Machine-learning estimates, not calculations

Within ML-r2SCAN+rVV10, Sc(0001) in contact with WC-terminated W2C(110) (ζ-Fe2N type) (remark: this method has passed no lab check, and failed one on pairs that react) is found to have a work of separation (WoS) of 4.4 J/m2.

orthorhombic MoP2(111) covered by tetragonal CoGa3(111) was studied in ML-r2SCAN+rVV10, where its work of interfacial separation equals 2.1 J/m2.

Within ML-r2SCAN+rVV10, cubic TmIn3(110) covered by cubic Ta(110) is found to have a work of interfacial separation of 2.9 J/m2.

cubic Ta(111) covered by tetragonal Ir3Si(101) was studied in ML-r2SCAN+rVV10, where its work of interfacial separation equals 5.7 J/m2.

Within ML-r2SCAN+rVV10, trigonal BaZnO2(10-10) covered by rhombohedral YOF(0001) is found to have a work of interfacial separation of 0.9 J/m2.

P-3m1 Ta2C(0001) on P4/mmm TiAl(101) was studied in ML-r2SCAN+rVV10, where its work of interfacial separation equals 4.6 J/m2.

Within ML-r2SCAN+rVV10, Pm-3m UO3(100) on C2/m Al2O3(100) is found to have a work of interfacial separation of 0.6 J/m2.

Within ML-r2SCAN+rVV10, hexagonal Si3N4(10-10) covered by tetragonal Ti2N(210) (remark: this method failed a lab check: work of separation) is found to have a work of interfacial separation of 3.4 J/m2.

orthorhombic ScSi(001) covered by orthorhombic YSi(010) was studied in ML-r2SCAN+rVV10, where its work of interfacial separation equals 1.5 J/m2.

Within ML-r2SCAN+rVV10, cubic YNi2(111) covered by rhombohedral Sb(0001) is found to have a work of interfacial separation of 1.9 J/m2.

cubic ZrRh3(110) covered by monoclinic MoO2(100) was studied in ML-r2SCAN+rVV10, where its work of interfacial separation equals 2.2 J/m2.

cubic TmIn3(100) covered by orthorhombic Pt3Ge2(100) was studied in ML-r2SCAN+rVV10, where its work of interfacial separation equals 3.1 J/m2.

trigonal Ge2Sb2Te5(0001) covered by hexagonal Nb2GaC(0001) was studied in ML-r2SCAN+rVV10 (remark: this method failed a lab check: work of separation), where its work of interfacial separation equals 2.5 J/m2.

Within ML-r2SCAN+rVV10, cubic Ir(100) covered by tetragonal Hf2Ge(211) is found to have a work of interfacial separation of 5.7 J/m2.

Within ML-r2SCAN+rVV10, In(101) on CaTiO3(100) (orthorhombic perovskite structure) (remark: this method failed a lab check: a work of adhesion's change between two substrates) is found to have a work of separation (WoS) of 0.6 J/m2.

Within ML-r2SCAN+rVV10, hexagonal NdGa2(10-11) covered by hexagonal AlB2(10-11) is found to have a work of interfacial separation of 2.4 J/m2.